Predictions of a model fitted to DFT for materials that may not exist (not calculations)

ML-DFT (r2SCAN) gives La24C2O35 (space group P-1) a bulk elastic modulus of 110 GPa.

ML-r2SCAN+rVV10 with HSE06 band edges predicts that Sn substituting for As in Al3Ba3As5 (space group R-3c) (at the chemical potential limit most favorable to the defect) (remark: further charges may be stable) has a formation energy with the Fermi level at midgap of 0.99 eV.

ML-r2SCAN with HSE06's shift gives glassy SiInBOxNy (Si:In:B = 63:26:11, O:N = 55:45) (remark: a learned potential made the glass; this method failed a lab check) an estimated E_Tauc of 3.70 eV.

ML-DFT (r2SCAN) gives the interface between largely disordered LuTi and Al2O3, interfacial oxygen 2 nm⁻² (remark: a learned potential made the glass; this method failed a lab check) an effective metal work function of 3.26 eV.

ML-r2SCAN with HSE06's shift predicts that glassy Ge0.23Se0.67S0.1 (remark: a learned potential made the glass; this method failed a lab check) has an estimated E_Tauc of 1.82 eV.

ML-r2SCAN+rVV10 predicts that a (1 0 -1)-oriented surface of Cu9Cd3VLi3O16 (space group P2/c) has a valence band maximum below the vacuum level of 4.85 eV.

ML-HSE06 with spin–orbit coupling gives the Ge0.875Si0.125/Ge0.5Si0.5 heterojunction, coherently strained to (110)-oriented Ge (remark: this method failed a lab check) a conduction band lineup (Si0.5Ge0.5 measured from Si0.125Ge0.875) of -0.14 eV.

ML-DFT (r2SCAN) predicts that amorphous SiO2/HfO2 with an oxide layer of 75% W and 25% B (remark: a learned potential made the glass; this method failed a lab check; the HfO2 is largely crystalline) has a Vth change of -0.209 V.